These calculated values have been blurred a little, so none is exact

monoclinic HfO2 in P21/c, Nb on Hf's site next to interstitial N; approximate HSE06 hybrid DFT (remark: Nb_Hf–N_i can rearrange into a lower defect; N_i can rearrange into a lower defect); binding energy (positive if they attract) (Fermi level at mid-gap): 0.59 eV